ML-r²SCAN gives largely disordered Ni₃Pd/amorphous alumina (remark: a learned potential made the glass; this method failed a lab check) a gate electrode EWF of 4.74 eV.

ML-r²SCAN+rVV10 gives O₁₈H₁₄TlCl₂WS (P1̄, #2) a m_h* of 21.5 m_0.

ML-PBEsol predicts that Zr₁₀Al₃Sb₃ (P6̄2m, #189) has a shear modulus μ of 60 GPa.

ML-HSE06 gives K₂YInCl₆ (R3, #146) a predicted E_g of 4.47 eV.

ML-HSE06 + spin-orbit coupling gives In0.5625Al0.4375As/GaAs0.5625Sb0.4375 on GaAs(001) (remark: this method failed a lab check) a conduction-band offset (GaAs₀.₅₆₂₅Sb₀.₄₃₇₅ minus In₀.₅₆₂₅Al₀.₄₃₇₅As) of 0.14 eV.

ML-r²SCAN gives a (102) slab of HoYOs (Pnma, #62) a surface formation energy of 1.25 J/m2.

ML-r²SCAN+rVV10 predicts that the lithium peroxide (101̄0)/gallium arsenide (110) interface (remark: this method failed a lab check) has a work of interfacial separation of 0.26 J/m2.

an ML model of a dielectric-dependent hybrid + spin-orbit coupling predicts that potassium tantalate/strontium hafnate, strained to BaSnO₃ (001) (remark: this method failed a lab check) has a conduction-band offset (SrHfO₃ minus KTaO₃) of 2.40 eV.